Surrogate-model predictions

hexagonal Pt₂Si₃ (0001) on a trigonal CaZn₂P₂ (101̄1) substrate by surrogate r2SCAN+rVV10 (remark: this method failed a lab check: work of separation) => work of interfacial separation 1.52 J/m²
hexagonal YSF (101̄0) on a cubic perovskite KMgH₃ (110) substrate by surrogate r2SCAN+rVV10 => work of interfacial separation 0.63 J/m²
rosiaite-type PbSb₂O₆ (112̄0) on an orthorhombic KCuO₂ (110) substrate by surrogate r2SCAN+rVV10 => work of interfacial separation 0.41 J/m²
face-centered cubic Ac (110) on a tetragonal Ir₃Si (110) substrate by surrogate r2SCAN+rVV10 => work of interfacial separation 4.06 J/m²
face-centered cubic Ni (110) on an orthorhombic Zn₂SnO₄ (100) [spinel (110)] substrate by surrogate r2SCAN+rVV10 (remark: this method failed a lab check: work of separation) => work of interfacial separation 2.03 J/m²
cubic YPt₃ (100) on an orthorhombic BaPd (010) substrate by surrogate r2SCAN+rVV10 => work of interfacial separation 2.23 J/m²
P-3m1 SrMg2As2(10-11) on P21/c HfO2(10-1) by surrogate r2SCAN+rVV10 => work of interfacial separation 1.26 J/m²
Pbcn Mo2C(101) on Cmcm ZrTe5(010) by surrogate r2SCAN+rVV10 => work of interfacial separation 1.79 J/m²
tetragonal Sr₄P₂O (001) on a B1 KI (110) substrate by surrogate r2SCAN+rVV10 => work of interfacial separation 0.39 J/m²
TiSi₂ (001) (Fddd) on an A15 Nb₃Au (111) substrate by surrogate r2SCAN+rVV10 => work of interfacial separation 3.78 J/m²
orthorhombic HfSi (001) on a pyrochlore Gd₂Ti₂O₇ (100) substrate by surrogate r2SCAN+rVV10 (remark: this method failed a lab check: work of separation) => work of interfacial separation 1.31 J/m²
cubic CoAl (110) on a hexagonal WS₂ (0001) substrate by surrogate r2SCAN+rVV10 (remark: this method failed a lab check: work of separation) => work of interfacial separation 0.95 J/m²
P-3m1 Ge2Sb2Te5(0001) on F-43m ZnTe(111)A by surrogate r2SCAN+rVV10 => work of interfacial separation 0.33 J/m²
cubic SiGe (110) on an orthorhombic Ag₂SiO₃ (001) substrate by surrogate r2SCAN+rVV10 => work of interfacial separation 2.23 J/m²
B35 CoSn (0001) on a tetragonal Ta₂Si (112) substrate by surrogate r2SCAN+rVV10 => work of interfacial separation 4.59 J/m²
P-6m2 WN(10-10) on P63/mmc Tl(10-10) by surrogate r2SCAN+rVV10 => work of interfacial separation 0.91 J/m²
Pm-3n Nb3Ge(110) on Cmcm La3TaO7(100) by surrogate r2SCAN+rVV10 (remark: this method failed a lab check: work of separation) => work of interfacial separation 1.87 J/m²
trigonal Ag₂F (011̄1) on a cubic FeSi (110) substrate by surrogate r2SCAN+rVV10 (remark: this method failed a lab check: work of separation) => work of interfacial separation 1.92 J/m²
orthorhombic IrGe (101) on an orthorhombic Ca₂Ge (001) substrate by surrogate r2SCAN+rVV10 (remark: this method failed a lab check: work of separation) => work of interfacial separation 2.19 J/m²
hexagonal MgB₂ (101̄0) on a face-centered cubic Au (100) substrate by surrogate r2SCAN+rVV10 => work of interfacial separation 2.61 J/m²
Ba (110)/aluminium diboride-structured YB₂ (101̄1) interface by surrogate r2SCAN+rVV10 (remark: this method has passed no lab check, and failed one on pairs that react) => work of separation (WoS) 1.41 J/m²
cubic ErSb (100) on an orthorhombic IrSi (101) substrate by surrogate r2SCAN+rVV10 => work of interfacial separation 1.77 J/m²
Pm-3m NdZn(110) on P-3m1 CaCd2As2(0001) by surrogate r2SCAN+rVV10 (remark: this method failed a lab check: work of separation) => work of interfacial separation 1.5 J/m²
tetragonal TaMoN (001) on a cubic YSb (100) substrate by surrogate r2SCAN+rVV10 => work of interfacial separation 1.1 J/m²
trigonal HfTe₂ (0001) on an orthorhombic Ag₃PSe₄ (010) substrate by surrogate r2SCAN+rVV10 (remark: this method failed a lab check: work of separation) => work of interfacial separation 0.29 J/m²
cubic BaMoO₃ (111) on an orthorhombic Hf₃AlN (001) substrate by surrogate r2SCAN+rVV10 => work of interfacial separation 2.66 J/m²
Pd (001)/MnP-structured PdSi (011) interface by surrogate r2SCAN+rVV10 (remark: this method has passed no lab check, and failed one on pairs that react) => work of separation (WoS) 3.9 J/m²
Cu(111) on WSi2(101) (molybdenum disilicide structure) by surrogate r2SCAN+rVV10 (remark: this method has passed no lab check, and failed one on pairs that react) => work of separation (WoS) 3.38 J/m²
tetragonal Co₂B (211) on a cubic Co₂MnGa (110) substrate by surrogate r2SCAN+rVV10 => work of interfacial separation 4.33 J/m²
full-Heusler Co₂FeAl (111) on an orthorhombic MgB₄ (001) substrate by surrogate r2SCAN+rVV10 (remark: this method failed a lab check: work of separation) => work of interfacial separation 4.11 J/m²
cubic TiW (110) [bcc (110)] on a cubic VH₂ (110) substrate by surrogate r2SCAN+rVV10 => work of interfacial separation 3.8 J/m²
trigonal CaMg₂Bi₂ (0001) on a SiO₂ (101) (P4₁2₁2) substrate by surrogate r2SCAN+rVV10 => work of interfacial separation 1.89 J/m²